Surrogate-model predictions

wurtzite AlN, interstitial Cl next to interstitial H by ML-predicted HSE06 (remark: shallow levels aren't counted) => 0/-2 charge-state transition energy above the VBM 4.13 eV
cubic BN, substitutional O on the N site as a nearest neighbour of a single As atom replacing B by ML-HSE06 (remark: shallow levels aren't counted) => thermodynamic charge transition level (+3/+2) from the valence band 1.55 eV
4H-SiC (space group P63mc), P on the C site next to Pd replacing a Si atom by ML-HSE06 (remark: shallow levels aren't counted) => location of ε(+1/0) above the valence band edge 0.69 eV
bixbyite In2O3, Sb_In-H_i complex by ML-estimated HSE06 (remark: shallow levels aren't counted) => transition level above valence band (+3/+1) 2.48 eV
zircon, ZrSiO4, nearest-neighbour pair of a vacant Zr site and Si occupying one Zr site by estimated HSE06 (remark: shallow levels aren't counted) => transition level above valence band (0/-2) 1.61 eV
wurtzite GaN (space group P63mc), Fe on Ga's site next to Y on Ga's site by surrogate HSE06 (remark: shallow levels aren't counted) => (0/-1) level measured from the valence band maximum 2.7 eV
monoclinic ZrO2, complex of the In-on-Zr substitution and C substituting for O at nearest-neighbour separation by ML-estimated HSE06 (remark: shallow levels aren't counted) => transition level above valence band (+1/0) 3.21 eV
bixbyite Y2O3, single Nb atom replacing Y with a single Mn interstitial as its nearest neighbour by estimated HSE06 (remark: shallow levels aren't counted) => (+2/+1) level measured from the valence band maximum 3.37 eV
c-Si, pair made of Ga at a substitutional site and a vanadium interstitial by surrogate HSE06 (remark: shallow levels aren't counted) => donor level (+/0) above Ev 0.88 eV
monoclinic HfO2, N on the O sublattice directly beside N at a site normally held by O by ML-predicted HSE06 (remark: shallow levels aren't counted) => transition level for +3/+2 relative to the VBM 2.03 eV
molybdenite (MoS2) (space group P63/mmc), complex of a nitrogen atom occupying a sulfur site and phosphorus replacing a molybdenum atom by estimated HSE06 (remark: shallow levels aren't counted) => -1/-2 level, VBM-referenced 0.83 eV
alpha-quartz GeO2 (space group P3121), complex of Hf on the Ge site and substitutional K on the Ge sublattice by ML-estimated HSE06 (remark: shallow levels aren't counted) => +1/0 level, VBM-referenced 1.59 eV
α-quartz SiO2, Li at an interstitial site with the Na_i defect as its nearest neighbour by ML-HSE06 (remark: shallow levels aren't counted) => +2/0 ionization level above the VBM 5.12 eV
A-type La2O3, Ag on the La sublattice adjacent to Ti on the La sublattice by ML-predicted HSE06 (remark: shallow levels aren't counted) => transition level above valence band (0/-1) 1.18 eV
corundum (Al2O3), substitutional Ag on the Al site adjacent to Ca at a site normally held by Al by ML-predicted HSE06 (remark: shallow levels aren't counted) => energy of the 0/-1 transition above the valence band top 1.17 eV
rutile TiO2 (space group P42/mnm), C_Ti-Ta_Ti pair by surrogate HSE06 (remark: shallow levels aren't counted) => -1/-2 level relative to the VBM 3.23 eV
rhombohedral LaAlO3, Cd_Al-Mn_Al pair by surrogate HSE06 (remark: shallow levels aren't counted) => +3/+2 thermodynamic level (from VBM) 0.2 eV
MgO (space group Fm-3m), one N atom in an interstitial position and substitutional Sr on the Mg site on neighbouring sites by estimated HSE06 (remark: shallow levels aren't counted) => energy of the +3/+2 transition above the valence band top 0.34 eV
β-Ga2O3, C-on-O substitution paired with the Cd-on-Ga substitution at nearest-neighbour distance by estimated HSE06 (remark: shallow levels aren't counted) => ε(+1/0) above the valence band maximum 2.88 eV
wurtzite ZnO (space group P63mc), Ga_O substitution paired with S substituting for O by estimated HSE06 (remark: shallow levels aren't counted) => +1/-1 thermodynamic level (from VBM) 1.88 eV
beta-Si3N4, Y atom occupying a Si site beside Y in place of one Si atom by ML-HSE06 (remark: shallow levels aren't counted) => +1/0 level, VBM-referenced 0.34 eV
rutile SnO2 (space group P42/mnm), Na on Sn's site next to interstitial vanadium (V, which isn't a vacancy) by ML-HSE06 hybrid DFT (remark: shallow levels aren't counted) => transition level above valence band (0/-1) 2.66 eV
zinc-blende ZnSe, In_Zn substitution paired with Mo replacing a Zn atom by ML-estimated HSE06 (remark: shallow levels aren't counted) => +1/0 thermodynamic level (from VBM) 2.06 eV
hafnon, HfSiO4, nearest-neighbour pair of Ag on the Si sublattice and In on the Si sublattice by ML-predicted HSE06 (remark: shallow levels aren't counted) => ε(-3/-4) referenced to the valence band edge 3.3 eV